| Formula | Space group | System | Method | Result |
|---|---|---|---|---|
| NaAl7O2N6 | P2/m | - | ML-r²SCAN shifted to the HSE06 gap | predicted offset of the absorption onset above the band gap 0.506 eV |
| TlAl3S5 | P21/c | - | ML-r²SCAN+rVV10 | predicted direct gap E_g,dir with spin-orbit coupling included 3.35 eV |
| PtGaNbO6 | P42nm | T/K = 300 | ML-r2SCAN | phonon frequency at which cumulative κ_lat reaches 90% of the total 176 1/cm |
| CsKSr2Ru2F12 | P21/m | - | ML-r²SCAN+U and HSE06 | IR intensity summed over all modes 3703 km/mol |